Estimates for ideal, clean interfaces

formula	method	remark	work of separation (WoS) [J/m²]
Pm-3m LuMg(100) on F-43m GaP(100)	ML-predicted r2SCAN+rVV10	this method failed a lab check: work of separation	4.02